According to ML-r2SCAN+rVV10 with HSE06 band edges, a rhodium (111)/bixbyite-structured yttrium oxide (110) stack has an electron injection barrier of 2.73 eV.
At the ML-r2SCAN+rVV10 with HSE06 band edges level, a platinum (001)/bixbyite-structured yttrium oxide (110) stack shows an electron injection barrier of 2.96 eV.
At the ML-r2SCAN+rVV10 with HSE06 band edges level, a palladium (001)/silicon carbide (110) (zinc blende type) stack shows an electron injection barrier of 0.94 eV.
At the ML-r2SCAN+rVV10 with HSE06 band edges level, Pb(111) on Sr-ended SrHfO3(010) (orthorhombic perovskite structure) shows an electron injection barrier of 2.75 eV.
According to ML-r2SCAN+rVV10 with HSE06 band edges, a thallium (0001)/Sr-ended orthorhombic perovskite-structured strontium hafnate (101) stack has an electron injection barrier of 2.74 eV.
According to ML-r2SCAN+rVV10 with HSE06 band edges, Re(0001) on BaO-ended BaSnO3(001) (cubic perovskite structure) has an electron injection barrier of -0.46 eV.
At the ML-r2SCAN+rVV10 with HSE06 band edges level, a magnesium (0001)/Sr-ended orthorhombic perovskite-structured strontium zirconate (101) stack shows an electron injection barrier of 1.09 eV.
At the ML-r2SCAN+rVV10 with HSE06 band edges level, an aluminum (111)/rock salt-structured potassium chloride (110) stack shows an electron injection barrier of 2.36 eV.
According to ML-r2SCAN+rVV10 with HSE06 band edges, a platinum (001)/orthorhombic perovskite-structured calcium titanate (001) stack has an electron injection barrier of 0.82 eV.
According to ML-r2SCAN+rVV10 with HSE06 band edges, a lanthanum (111)/silicon nitride (10−10) (β-silicon nitride type) stack has an electron injection barrier of 3.11 eV.
At the ML-r2SCAN+rVV10 with HSE06 band edges level, a gallium (010)/wurtzite-structured beryllium oxide (10−10) stack shows an electron injection barrier of 5.27 eV.
According to ML-r2SCAN+rVV10 with HSE06 band edges, an iridium (111)/trigonal boria-structured boron oxide (01−11) stack has an electron injection barrier of 4.02 eV.
According to ML-r2SCAN+rVV10 with HSE06 band edges, an aluminum (111)/Hf-ended orthorhombic perovskite-structured strontium hafnate (101) stack has an electron injection barrier of 1.87 eV.
According to ML-r2SCAN+rVV10 with HSE06 band edges, an osmium (0001)/zirconia (101) (tetragonal zirconia type) stack has an electron injection barrier of 2.18 eV.
At the ML-r2SCAN+rVV10 with HSE06 band edges level, Pt(001) on NaTaO3(001) (orthorhombic perovskite structure) shows an electron injection barrier of 0.96 eV.
According to ML-r2SCAN+rVV10 with HSE06 band edges, a nickel (111)/wolframite-structured indium tantalate (−111) stack has an electron injection barrier of 2.11 eV.
At the ML-r2SCAN+rVV10 with HSE06 band edges level, a gallium (010)/berlinite-structured aluminum phosphate (10−12) stack shows an electron injection barrier of 2.91 eV.
According to ML-r2SCAN+rVV10 with HSE06 band edges, Ru(0001) on KMgF3(110) (cubic perovskite structure) has an electron injection barrier of 3.57 eV.
At the ML-r2SCAN+rVV10 with HSE06 band edges level, a ruthenium aluminide (110)/andalusite-structured Al$_2$SiO$_5$ (101) stack shows an electron injection barrier of 2.85 eV.
At the ML-r2SCAN+rVV10 with HSE06 band edges level, an osmium (0001)/rock salt-structured lithium chloride (001) stack shows an electron injection barrier of 4.29 eV.
According to ML-r2SCAN+rVV10 with HSE06 band edges, TiN(001) on MgSiN2(010) (β-NaFeO2 structure) has an electron injection barrier of 2.52 eV.
At the ML-r2SCAN+rVV10 with HSE06 band edges level, a CuAu (101)/scheelite-structured lead tungstate (101) stack shows an electron injection barrier of 2.18 eV.
At the ML-r2SCAN+rVV10 with HSE06 band edges level, Au(111) on Ti-ended CaTiO3(010) (orthorhombic perovskite structure) shows an electron injection barrier of 1.00 eV.
At the ML-r2SCAN+rVV10 with HSE06 band edges level, a copper (001)/zircon-structured scandium phosphate (100) stack shows an electron injection barrier of 1.96 eV.